Rough figures, taken from calculations and perturbed at random

{"compound": "rhombohedral LaAlO3", "system": "first-neighbour pair formed by the Mg_Al substitutional defect and the F-on-O substitution", "method": "approximate HSE06", "Fermi-level-dependent binding energy at the conduction band's bottom [eV]": 0.73}